Estimates for ideal, clean interfaces

compound & theory & remark & result \\
\hline
BaF$_2$(110) (Fm$\bar{3}$m) on Sr$_2$In$_2$O$_5$(100) (Ima2) & surrogate r2SCAN+rVV10 & - & work of separation per unit area 1.43 J/m^2 \\
Tl(0001) on top of LiNbO$_3$(11$\bar{2}$0) (lithium niobate structure) & surrogate r2SCAN+rVV10 & this method failed a lab check: a work of adhesion's change between two substrates & interface separation energy 0.41 J/m^2 \\
P63/mmc Tm(10-10) on P4/mbm Hf3Ge2(100) & surrogate r2SCAN+rVV10 & - & work of separation per unit area 2.86 J/m^2 \\
C(0001) (P6$_3$/mmc) on SnSe(100) (Pnma) & surrogate r2SCAN+rVV10 & this method failed a lab check: work of separation & work of separation per unit area 0.28 J/m^2 \\
NiMnSb(100) (F$\bar{4}$3m) on InN(10$\bar{1}$0) (P6$_3$mc) & surrogate r2SCAN+rVV10 & this method failed a lab check: work of separation & work of separation per unit area 2.18 J/m^2 \\
Ce(001) on top of WB(112) (α-MoB structure) & surrogate r2SCAN+rVV10 & this method has passed no lab check, and failed one on pairs that react & interface separation energy 3.6 J/m^2 \\
BaF$_2$(110) (Fm$\bar{3}$m) on YF$_3$(101) (Pnma) & surrogate r2SCAN+rVV10 & - & work of separation per unit area 0.47 J/m^2 \\
CsPbF$_3$(100) (Pm$\bar{3}$m) on ZnGeAs$_2$(110) (I$\bar{4}$2d) & surrogate r2SCAN+rVV10 & - & work of separation per unit area 0.33 J/m^2 \\
La(100) (Fm$\bar{3}$m) on SrMoO$_4$(001) (I4$_1$/a) & surrogate r2SCAN+rVV10 & this method failed a lab check: work of separation & work of separation per unit area 2.48 J/m^2 \\
Fd-3m CoCr2O4(100) on P4/nmm NdOBr(001) & surrogate r2SCAN+rVV10 & - & work of separation per unit area 0.93 J/m^2 \\
HfO$_2$(100) (P4$_2$/nmc) on RbI(100) (Fm$\bar{3}$m) & surrogate r2SCAN+rVV10 & - & work of separation per unit area 0.67 J/m^2 \\
Cs$_2$S(001) (Pnma) on MgSiAs$_2$(110) (I$\bar{4}$2d) & surrogate r2SCAN+rVV10 & - & work of separation per unit area 0.55 J/m^2 \\
P63mc GaN(10-10) on P-31m BaSb2O6(10-11) & surrogate r2SCAN+rVV10 & - & work of separation per unit area 1.96 J/m^2 \\
Sc$_3$InN(110) (Pm$\bar{3}$m) on TiO(001) (C2/m) & surrogate r2SCAN+rVV10 & - & work of separation per unit area 2.38 J/m^2 \\
ZrO$_2$(100) (P4$_2$/nmc) on Li$_2$S(111) (Fm$\bar{3}$m) & surrogate r2SCAN+rVV10 & - & work of separation per unit area 1.28 J/m^2 \\
PtSn(10$\bar{1}$1) (P6$_3$/mmc) on CoAl(110) (Pm$\bar{3}$m) & surrogate r2SCAN+rVV10 & - & work of separation per unit area 2.9 J/m^2 \\
R-3m PdCoO2(01-15) on R-3m RbHoS2(0001) & surrogate r2SCAN+rVV10 & this method failed a lab check: work of separation & work of separation per unit area 0.66 J/m^2 \\
Ga(001) (Cmce) on CdSe(0001)B (P6$_3$mc) & surrogate r2SCAN+rVV10 & this method failed a lab check: work of separation & work of separation per unit area 0.88 J/m^2 \\
P63/mmc Co(0001) on Fm-3m ThSe(100) & surrogate r2SCAN+rVV10 & - & work of separation per unit area 2.71 J/m^2 \\
V$_3$Ge(111) (Pm$\bar{3}$n) on Ni$_3$Sn$_4$(001) (C2/m) & surrogate r2SCAN+rVV10 & - & work of separation per unit area 3.27 J/m^2 \\
Pd(111) on top of TaN-terminated TaN(10$\bar{1}$1) (tungsten carbide structure) & surrogate r2SCAN+rVV10 & this method has passed no lab check, and failed one on pairs that react & interface separation energy 3.65 J/m^2 \\
P6222 NbSi2(0001) on P63/mmc MoTe2(0001) & surrogate r2SCAN+rVV10 & this method failed a lab check: work of separation & work of separation per unit area 0.87 J/m^2 \\
C(0001) (P6$_3$/mmc) on B$_{13}$C$_2$(0001) (R$\bar{3}$m) & surrogate r2SCAN+rVV10 & - & work of separation per unit area 0.76 J/m^2 \\
Nb$_4$N$_5$(001) (I4/m) on WN(0001) (P$\bar{6}$m2) & surrogate r2SCAN+rVV10 & - & work of separation per unit area 4.36 J/m^2 \\